Surrogate-model predictions

## 4H-silicon carbide, Se–O complex (Se_C–O_Si)
ML-HSE06 results
E_b (positive if bound) for neutral defects: 3.59 eV

## monoclinic zirconia, Li–Hf complex (Li_Zr–Hf_Zr)
ML-estimated HSE06 results
E_b (positive if bound) for Fermi level in the middle of the gap: 0.05 eV